Machine-learning estimates, not calculations

| formula | space group | case | functional | result |
|---|---|---|---|---|
| tetragonal SrTiO3 | I4/mcm | Na on Sr's site next to Zr on Sr's site | ML-HSE | pairing energy (positive if bound) for (Na_{Sr}–Zr_{Sr})⁺¹ formed from Na_{Sr}⁻¹ + Zr_{Sr}⁺² 0.02 eV |
| 4H-carborundum | P6_3mc, hexagonal | C–Mn complex (C_{i}–Mn_{i}) | estimated HSE | pairing energy (positive if bound) for (C_{i}–Mn_{i})⁺² formed from C_{i}⁺¹ + Mn_{i}⁺¹ 1.87 eV |